Surrogate-model predictions

| formula | symmetry | system | method | binding energy of the complex for neutral defects (positive means attraction) [eV] |
|---|---|---|---|---|
| carbon | Fd-3m, #227 | potassium-carbon pair (K_C–C_i) | ML-estimated hybrid DFT (HSE06) | 5.22 |